These calculated values have been blurred a little, so none is exact

{"formula": "polar orthorhombic HfO2", "sg": "Pca21", "case": "titanium–vacancy complex (Ti_Hf–V_Hf)", "xc": "approximate HSE06", "remark": "Ti_Hf–v_Hf(-5) may not be converged; Ti_Hf–v_Hf can rearrange into a lower defect; v_Hf(-4) may not be converged; v_Hf can rearrange into a lower defect", "pairing energy for Ti_Hf⁻ + V_Hf⁴⁻ → (Ti_Hf-V_Hf)⁵⁻ (energy released on pairing) [eV]": -0.51}
{"formula": "alpha-quartz SiO2", "sg": "P3221", "case": "arsenic–carbon complex (As_Si–C_O)", "xc": "approximate HSE06", "remark": "As_Si–C_O(+4) may not be converged; As_Si–C_O can rearrange into a lower defect; the host may rearrange around As_Si–C_O(+4)", "pairing energy for As_Si⁺ + C_O²⁺ + h⁺ → (As_Si-C_O)⁴⁺ (energy released on pairing) [eV]": -0.32}
{"formula": "diamond cubic Si", "sg": "Fd-3m", "case": "Sn on Si's site next to interstitial Si", "xc": "approximate HSE06", "pairing energy for Sn_Si⁰ + Si_i²⁺ → (Sn_Si-Si_i)²⁺ (energy released on pairing) [eV]": -0.06}
{"formula": "wurtzite GaN", "sg": "P63mc", "case": "Ge on Ga's site next to Li on Ga's site", "xc": "approximate HSE06", "pairing energy for neutral defects (energy released on pairing) [eV]": 3.36}
{"formula": "AlN", "case": "magnesium–zinc complex (Mg_Al–Zn_Al)", "xc": "approximate HSE06", "pairing energy for Mg_Al⁻ + Zn_Al⁻ → (Mg_Al-Zn_Al)²⁻ (energy released on pairing) [eV]": -0.59}
{"formula": "β-Si3N4", "sg": "P63/m", "case": "carbon–oxygen complex (C_Si–O_i)", "xc": "approximate HSE06", "remark": "C_Si–O_i(0) can rearrange into a lower defect; C_Si–O_i can rearrange into a lower defect", "pairing energy for C_Si⁰ + O_i⁰ → (C_Si-O_i)⁰ (energy released on pairing) [eV]": 1.71}
{"formula": "monoclinic ZrO2", "sg": "P21/c", "case": "strontium–vacancy complex (Sr_Zr–V_O)", "xc": "approximate HSE06", "remark": "the host may rearrange around Sr_Zr(0)", "pairing energy for neutral defects (energy released on pairing) [eV]": 6.77}